Estimates, from a fitted model

# ML-estimated band-gap energy [electronvolts]; ML-estimated formation enthalpy [eV/atom]; ML-estimated thermal conductivity κ [W/(m K)]
TmGe6Te8: 0.54, -0.36, 0.9
CeGe3V12Al3S30: 0.50, -1.1, 1.9
Sr2AlSbO6: 4.39, -2.9, 5.3
Tl3Ta2SbS11: 1.70, -0.59, 0.71
Na2In2SiSe6: 2.64, -0.9, 0.9
Tm0.2Yb0.8NbO4 [C2/c, no. 15]: 4.74, -3.4, 3.0
FeSiAs: 0.38, -0.30, 8
Ni3LiSn2O6: 2.16, -1.5, 3.7